These notes report only estimates from a machine-learned model of what the named methods would give, not calculations or measurements. Some random noise has been added.

Density functional theory with estimated hybrid DFT (HSE06) puts the attachment energy (one extra neutral interstitial joining a neutral cluster, positive if bound) for the defect in α-germanium made by adding an extra Ni atom between lattice sites to a complex of one vacancy and one Zn on adjoining lattice sites at 2.8 eV.
The estimated DFT (r2SCAN) value of the segregation energy (negative when the best interface site is more stable than a site inside the semiconductor) for an extra Mo atom between lattice sites at the interface between Zr₅Ge₃ and silicon(001) (remark: an idealized interface) is -2.7 eV.
For silicon-site tin next to niobium in an interstitial position in zinc-blende SiGe (alloy with ordered site occupancy), the estimated hybrid DFT (HSE06) E_bind for neutral pair from neutral constituents (positive means attraction) is 0.3 eV.
Result for a single Sb atom replacing Si located at the silicon(110)/tantalum monoboride (relaxed from COD 2310099) boundary (remark: an idealized interface), estimated DFT (r2SCAN) level, segregation energy: about -1.04 eV.
The complex binding energy for neutral defects (positive if bound) that estimated hybrid DFT (HSE06) assigns to Ag on Ge's site next to interstitial Nb in zinc-blende SiGe (F-43m, an ordered alloy) is 1.85 eV.
Based on estimated hybrid DFT (HSE06), the complex binding energy (neutral pair from neutral constituents, energy cost of separating the pair) for Ca on Be's site next to interstitial vanadium in wurtzite BeO (P63mc) is estimated at about 0.5 eV.
